Estimated by a model fitted to DFT

{"formula": "P-6m2 GaSe(0001) on P63/mmc Na3P(0001)", "xc": "ML-r2SCAN+rVV10", "work of separation [J/m²]": 0.3}
{"formula": "film of Pd (100) [Fm-3m] on LaSe (100) [Fm-3m]", "xc": "ML-r2SCAN+rVV10", "work of separation [J/m²]": 3}
{"formula": "I4/mmm TiH2(112) on Fm-3m ZrN(100)", "xc": "ML-r2SCAN+rVV10", "work of separation [J/m²]": 1.8}
{"formula": "film of La (111) [Fm-3m] on Sc2Si2O7 (110) [C2/m]", "xc": "ML-r2SCAN+rVV10", "remark": "this method failed a lab check: work of separation", "work of separation [J/m²]": 1.3}